Estimated by a model fitted to DFT

{"formula": "tetragonal CoSn2(101)/hexagonal Cr2AlC(10-10) stack", "xc": "estimated r2SCAN+rVV10", "work of separation (WoS) [J/m²]": 1.83}
{"formula": "hexagonal Pt2B(0001)/hcp Os(0001) stack", "xc": "estimated r2SCAN+rVV10", "work of separation (WoS) [J/m²]": 4.25}
{"formula": "CoAl(110) on Y2SiO5(−111) (X2 oxyorthosilicate structure)", "xc": "estimated r2SCAN+rVV10", "remark": "this method failed a lab check: a work of adhesion's change between two substrates", "interfacial cleavage energy [J/m²]": 1.12}
{"formula": "P63/mmc Ti2GaN(0001) on Fm-3m BaSe(100)", "xc": "estimated r2SCAN+rVV10", "remark": "this method failed a lab check: work of separation", "work of separation (WoS) [J/m²]": 1.41}
{"formula": "I-43m Pd16S7(110) on Fm-3m DyH2(110)", "xc": "estimated r2SCAN+rVV10", "work of separation (WoS) [J/m²]": 2.69}
{"formula": "trigonal SnS2(0001)/hexagonal Sr3GaN3(0001) stack", "xc": "estimated r2SCAN+rVV10", "work of separation (WoS) [J/m²]": 0.59}
{"formula": "P4/mcc NbTe4(100) on P-6m2 ZrTe(11-20)", "xc": "estimated r2SCAN+rVV10", "work of separation (WoS) [J/m²]": 1.12}
{"formula": "cubic RuAl(111)/hexagonal Dy(0001) stack", "xc": "estimated r2SCAN+rVV10", "work of separation (WoS) [J/m²]": 4.22}